Surrogate-model predictions

When Au(111) on Ga-ended Ti2GaC(0001) (211 MAX structure) is calculated with ML-r2SCAN+rVV10 (remark: this method has passed no lab check, and failed one on pairs that react), the W_sep is 2.59 J/m².

We ran ML-r2SCAN+rVV10 on the SrTl (110)/ZrN (100) interface and found that its W_sep is 1.16 J/m².

We ran ML-r2SCAN+rVV10 on the Rh (100)/Cu3Al (021) interface and found that its W_sep is 4.49 J/m².

We ran ML-r2SCAN+rVV10 on P63/mmc Co(0001) on Im-3m Li(111) and found that its W_sep is 2.09 J/m².

We ran ML-r2SCAN+rVV10 on the NbTe4 (100)/hexagonal Co (10-10) interface and found that its W_sep is 1.57 J/m².

When the Dy (0001)/MnTe (10-10) interface is calculated with ML-r2SCAN+rVV10 (remark: this method failed a lab check: work of separation), the W_sep is 1.73 J/m².

When the W5Si3 (101)/ZrGe (010) interface is calculated with ML-r2SCAN+rVV10, the W_sep is 3.28 J/m².

When the PtCoO2 (0001)/Ta2B (211) interface is calculated with ML-r2SCAN+rVV10, the W_sep is 6.84 J/m².